Surrogate-model predictions.

Calculations on orthorhombic Cs₄KBr₅ in Immm, #71 with ML-r²SCAN+rVV10 yield a hole mass of 3.16 m_e.

With ML-r²SCAN, we obtain for tetragonal Li₂Ac₂CdSi₃Pb₂O₁₃ in I4, #79 a hole mass of 3.4 m_e.

Calculations on orthorhombic K₂Na₃SnP₃ in Pnma, #62 with ML-r²SCAN+rVV10 yield a hole mass of 1.36 m_e.

With ML-r²SCAN+rVV10, we obtain for tetragonal Cd₂TeS in I4̄2d, #122 a hole mass of 0.70 m_e.

With ML-r²SCAN, we obtain for RbSr2ClF6 in R-3 a hole mass of 15.8 m_e.

With ML-r²SCAN, we obtain for tetragonal SrAg₂O₂ in I4₁/amd, #141 a hole mass of 1.40 m_e.

With ML-r²SCAN, we obtain for orthorhombic BiIn₂IrO₈ in Cmmm, #65 a hole mass of 4.1 m_e.

With ML-r²SCAN+rVV10, we obtain for triclinic C₂₈H₄₆Fe in P1̄, #2 a hole mass of 37 m_e.

Calculations on CsCaInO3 in Cmcm with ML-r²SCAN yield a hole mass of 2.99 m_e.

With ML-r²SCAN+rVV10, we obtain for trigonal Na₂BaTe₂ in P3̄m1, #164 a hole mass of 1.12 m_e.

With ML-r²SCAN+rVV10, we obtain for triclinic C₅H₁₅B₁₀IO₂ in P1̄, #2 a hole mass of 12.9 m_e.

Calculations on triclinic Nb₆V₃O₁₁ in P1, #1 with ML-r²SCAN+U yield a hole mass of 4.3 m_e.

Calculations on monoclinic ZnMo₂O₇ in P2₁, #4 with ML-HSE06 with spin-orbit coupling where it matters, averaged at 300 K, over all directions yield a mean hole mass in HSE06 of 7.8 mₑ.

With ML-r²SCAN+rVV10, we obtain for monoclinic Cu₃(SeO₃)₂N₂ in C2/m, #12 a hole mass of 4.1 m_e.

Calculations on orthorhombic Y₄O₄S₃ in Amm2, #38 with ML-r²SCAN yield a hole mass of 0.89 m_e.

With ML-r²SCAN+rVV10, we obtain for InBSe4 in C2/c a hole mass of 1.15 m_e.

With ML-r²SCAN+rVV10, we obtain for La3SbSe6 in Cmc21 a hole mass of 1.76 m_e.

With ML-r²SCAN, averaged at 300 K, over all directions, we obtain for orthorhombic K₄AuOBr in Cmcm, #63 a mean hole mass of 1.90 mₑ.

With ML-r²SCAN, we obtain for trigonal RbPtIrO₆ in P312, #149 a hole mass of 4.9 m_e.

Calculations on tetragonal Eu₂TiMoO₈ in I4̄, #82 with ML-r²SCAN yield a hole mass of 6.5 m_e.

Calculations on tetragonal Ge₇Se₁₂Cl₄ in P4̄, #81 with ML-r²SCAN+rVV10 yield a hole mass of 3.01 m_e.

Calculations on orthorhombic IrP₄O₁₂ in Pnna, #52 with ML-r²SCAN+U yield a hole mass of 9.9 m_e.

With ML-r²SCAN, we obtain for orthorhombic Ba₃Cu₂F₁₂ in Pnnm, #58 a hole mass of 22.7 m_e.

With ML-r²SCAN+rVV10, we obtain for FrCr7Ga7SbS24 in P-1 a hole mass of 5.7 m_e.